YMgSn2 (I-42m) by ML-r²SCAN -> least unscreened plasma energy over polarisations 2.04 eV
Ti2Fe2CoPtAl2 (P-4m2) by ML-r²SCAN -> permittivity at 633 nm (ε1) 12.3